Machine-learning estimates for known or invented materials (not simulated directly).

ML-r2SCAN with hybrid band edges predicts that an a-Zr0.6Sr0.4O1.6/1L-MoS2 stack (remark: a learned potential made the glass; this method failed a lab check) has a conduction band offset of Zr0.6Sr0.4O1.6 with respect to MoS2 of 3.3 eV. ML-r2SCAN predicts that a Re2P contact to F-terminated diamond (100) has an interface energy of -2.2 J/m2. ML-r2SCAN gives TaMo2Se6 (space group P63/mcm) a shear modulus μ of 26 GPa. ML-r2SCAN predicts that a Ni3Sn4 contact to AlN (0001) has an interface energy of 2.1 J/m2.